ML-DFT (r2SCAN) predicts that Y₂OSeF₂ (P6₃/m) has a ΔHf of -3.72 eV atom⁻¹.
ML-DFT (r2SCAN) gives Rb₂YSbSe₂S₂ (R3̄m) a low-frequency dielectric constant of 39.8.